Formula	Symmetry	System	Functional	Remark	Result
BaZn2H12C24O12	P21/c	-	ML-r2SCAN+rVV10	-	average electron effective mass 9.0 m_e
F-43m InSb(110) on Fm-3m NaI(100)	-	-	ML-r2SCAN+rVV10 with HSE06 band edges	-	valence band offset E_v(film) − E_v(substrate) 1.96 eV
tricalcium aluminate (Ca3Al2O6)	R-3m	-	ML-r2SCAN+rVV10, averaged at 300 K	-	direction-averaged hole mass 1.70 m_e
Co2F2O	C2/m	(131) surface	an ML model of the study of adsorption in HSE06 (starting from r2SCAN+D4's structures)	-	HSE06-calculated hydrogen adsorption energy ΔE_H 0.51 eV
Au3In/InP(001)	-	-	ML-DFT (r2SCAN)	-	specific interfacial energy 0.40 J/m²
sodium hydrogen sulfide (NaSH)	P21/m	(10-4) surface	ML-r2SCAN+rVV10	-	ionization potential (IP) 5.17 eV
AgCa4Co	P21/m	-	ML-r2SCAN, quasi-harmonic to first order	-	mean linear thermal expansion coefficient at 300 K from r2SCAN 17.6 10⁻⁶/K
orthorhombic MgTi2O5(001) grown on tetragonal InGaAs2(100) [zincblende (110)]	-	-	ML-r2SCAN+rVV10 with HSE06 band edges	-	valence band offset E_v(film) − E_v(substrate) -2.98 eV
SrSc2S4	Pnma	Fe on Sc's site	ML-DD-RSH-CAM	further charges may be stable	(+1/0) donor level above the valence band 0.01 eV
Al2AuHf	Fm-3m	(110) surface	ML-DFT (r2SCAN)	-	workfunction 4.30 eV
AgBi4Te2	R3m	-	ML-r2SCAN+rVV10	-	ΔH_f -0.06 eV/atom
Cu(001) on Ga-ended Ti2GaC(0001) (211 MAX structure)	-	-	ML-r2SCAN+rVV10	this method failed a lab check	interfacial work of separation 3.24 J/m²
TiNi2Ga on BeTe(001)	-	-	ML-DFT (r2SCAN)	-	specific interfacial energy 0.81 J/m²
film of Co(0001) on Ta2Si(112) (CuAl2 structure)	-	-	ML-r2SCAN+rVV10	this method failed a lab check	interfacial work of separation 4.30 J/m²
Rh2Te5	P-1	(-231) surface	ML-DFT (r2SCAN)	-	surface energy γ 0.46 J/m²
GeMgPt5	P4/mmm	-	ML-DFT (PBEsol)	-	estimated band gap 0.00 eV
AgBr8NaPb3	P-31c	-	ML-r2SCAN+rVV10	-	K_0 21.0 GPa
In0.75Al0.1875Ga0.0625As0.9375Sb0.0625/GaSb interface on a (001) GaSb substrate	-	-	ML-HSE06 + spin-orbit coupling	this method failed a lab check	conduction band offset E_c(second layer) − E_c(first layer) 0.68 eV
Bi2Pt3S2	I213	(111) surface	ML-DFT (r2SCAN)	-	adsorption energy of CO calculated with the r²SCAN functional -1.77 eV
AgK2P	Cmcm	-	ML-hybrid DFT (HSE06)	-	estimated band gap 1.85 eV
GaAs0.5Sb0.5/Zn0.375Cd0.25Mg0.375S0.125Se0.875 interface on a (001) InP substrate	-	-	ML-HSE06 + spin-orbit coupling	this method failed a lab check	valence band offset E_v(first layer) − E_v(second layer) 1.63 eV
GeSbY	R-3m	-	ML-DFT (r2SCAN)	-	estimated band gap 0.00 eV
amorphous Fe52Sb21In19Ge8 oxide	-	-	ML-r2SCAN+rVV10	a learned potential made the glass	per-atom formation energy -1.84 eV/atom
orthorhombic BaB2Se6(001) grown on cubic CaO(100)	-	-	ML-r2SCAN+rVV10 with HSE06 band edges	-	valence band offset E_v(film) − E_v(substrate) -0.54 eV
Ag3GaO5Si	P-3m1	(0001) surface	ML-DFT (r2SCAN)	-	ionization potential (IP) 4.82 eV
In2Ir2O7	Fd-3m	-	ML-DFT (PBEsol)	-	estimated band gap 0.00 eV
cubic GaP(110) with an orthorhombic ZrSi2(010) overlayer	-	-	ML-r2SCAN+rVV10 with HSE06 band edges	this method failed a lab check	electron injection barrier 1.40 eV
germanium carbide (GeC)	R3m	-	ML-DFT (r2SCAN)	-	average linear thermal expansion coefficient at 300 K 3.1 10⁻⁶/K
C4F12P2	P21/c	(10-2) surface	ML-r2SCAN+rVV10	-	ionization potential (IP) 7.33 eV
BGd5S4	I4/m	(110) surface	ML-DFT (r2SCAN)	-	workfunction 2.37 eV
CoLa2NZn	P4/mmm	migration of the lanthanum interstitial, path: the easiest	ML-r2SCAN on a learned potential's paths	-	migration barrier 0.60 eV
Zn0.4375Cd0.5625Se/InAs interface on a (001) InAs substrate	-	-	ML-HSE06 + spin-orbit coupling	this method failed a lab check	valence band offset E_v(first layer) − E_v(second layer) -0.68 eV